A fitted model's guesses for possibly hypothetical materials

trigonal Ni5Ag5As2P3O20 [P-3m1, trigonal]
functional: ML-DFT (r2SCAN)
mean field temperature: 73 K

hexagonal SrCl2 [P-62m, hexagonal]
functional: ML-hybrid DFT (HSE06)
birefringence: 0.022

hexagonal AgCl [P63mc, hexagonal]
functional: ML-DFT (r2SCAN)
highest phonon frequency: 220 cm-1

LaCrN3 [C2/c]
functional: ML-DFT (r2SCAN)
strongest infrared line: 845 cm-1

hexagonal Pd6InGe [P-6m2, hexagonal]
functional: ML-DFT (r2SCAN)
cohesive energy: 4.24 eV/atom

La8IAg2 [C2/m]
functional: ML-DFT (r2SCAN)
permittivity at 633 nm (ε2): 19.3

monoclinic Ti5OsSn12O36 [C2, monoclinic]
functional: ML-r²SCANh
largest atomic moment: 1.04 μB

CuHgBeAlTe4 [I-4], (110) surface
functional: ML-r²SCAN+rVV10
tensile surface stress averaged over directions: 0.40 N/m

orthorhombic Zr2NiZn [Pmma, orthorhombic]
functional: ML-DFT (r2SCAN)
daylight through a 10 nm film: 20.9 %

monoclinic KAgGa2Cl8 [P21, monoclinic]
functional: ML-r²SCAN + SOC
valence spin splitting coefficient α: 0.0781 eV Å

tetragonal ZnSnP2 [I-42d, tetragonal], Fe-on-Zn substitution
functional: ML-hybrid DFT (HSE06)
remark: further charges may be stable
transition level below conduction band (0/-1): 0.41 eV

trigonal RaLaPuO6 [P-31c, trigonal]
functional: ML-DFT (r2SCAN)
distance to the next conduction band of its spin: 0.00 eV